non-crystalline Al0.52Ta0.48Ox by ML-r2SCAN (remark: a learned potential made the glass) => static dielectric constant 12.3
amorphous La81P15Co4 oxide by ML-r2SCAN (remark: a learned potential made the glass) => static dielectric constant 22.5
non-crystalline silicon zirconium oxynitride (Si0.71Zr0.29O1.106N0.596) by ML-r2SCAN (remark: a learned potential made the glass) => static dielectric constant 9.8
non-crystalline sodium silicon oxynitride (Na0.54Si0.46O0.534N0.437) by ML-r2SCAN (remark: a learned potential made the glass) => static dielectric constant 7.7
amorphous Hf80Al20 oxynitride with 31% N by ML-r2SCAN (remark: a learned potential made the glass) => static dielectric constant 20.5
non-crystalline Ge–Sb–Te (25 at.% Ge, 28 at.% Sb and 47 at.% Te) by ML-r2SCAN (remark: a learned potential made the glass) => static dielectric constant 41.0
amorphous Zn67Sn28Si5 oxide by ML-r2SCAN (remark: a learned potential made the glass) => static dielectric constant 13.6
non-crystalline Al0.6Si0.23La0.17Ox by ML-r2SCAN (remark: a learned potential made the glass) => static dielectric constant 10.0
non-crystalline Ta0.43Hf0.29Ba0.28Ox by ML-r2SCAN (remark: a learned potential made the glass) => static dielectric constant 15.8
non-crystalline TiTaZrOx (Ti:Ta:Zr = 80:11:9) by ML-r2SCAN (remark: a learned potential made the glass) => static dielectric constant 29.6
amorphous Zn75Hf16Zr9 oxynitride with 47% N by ML-r2SCAN (remark: a learned potential made the glass) => static dielectric constant 17.5
non-crystalline Al0.66Ge0.29In0.05Ox by ML-r2SCAN (remark: a learned potential made the glass) => static dielectric constant 9.1
non-crystalline yttrium scandium oxide (Sc/(Y+Sc) = 0.16) by ML-r2SCAN (remark: a learned potential made the glass) => static dielectric constant 18.5
non-crystalline Ba–Te–Se (24 at.% Ba, 39 at.% Te and 37 at.% Se) by ML-r2SCAN (remark: a learned potential made the glass) => static dielectric constant 22.5
amorphous Mg51Ti34Y15 oxide by ML-r2SCAN (remark: a learned potential made the glass) => static dielectric constant 17.4
non-crystalline Ba0.46Nb0.35Zn0.1Si0.09Ox by ML-r2SCAN (remark: a learned potential made the glass) => static dielectric constant 14.4
non-crystalline calcium hafnium zirconium oxynitride (Ca0.8Hf0.11Zr0.09O1.095N0.07) by ML-r2SCAN (remark: a learned potential made the glass) => static dielectric constant 15.5
non-crystalline In0.44Ga0.42Ge0.14Ox by ML-r2SCAN (remark: a learned potential made the glass) => static dielectric constant 13.1
non-crystalline boron aluminum oxynitride (B0.65Al0.35O0.309N0.794) by ML-r2SCAN (remark: a learned potential made the glass) => static dielectric constant 7.43
non-crystalline aluminum lanthanum oxynitride (Al0.56La0.44O1.265N0.156) by ML-r2SCAN (remark: a learned potential made the glass) => static dielectric constant 16.7
amorphous Si64Al23B13 oxynitride with 41% N by ML-r2SCAN (remark: a learned potential made the glass) => static dielectric constant 6.39
non-crystalline Ti–C–O–H (68 at.% Ti, 13 at.% C, 5 at.% O and 14 at.% H, mass density 2.457 g cm⁻³) by ML-r2SCAN (remark: a learned potential made the glass) => static dielectric constant 16.2
non-crystalline Ge–C–Se (43 at.% Ge, 31 at.% C and 26 at.% Se) by ML-r2SCAN (remark: a learned potential made the glass) => static dielectric constant 17.1
non-crystalline TaBOx (Ta:B = 92:8) by ML-r2SCAN (remark: a learned potential made the glass) => static dielectric constant 18.0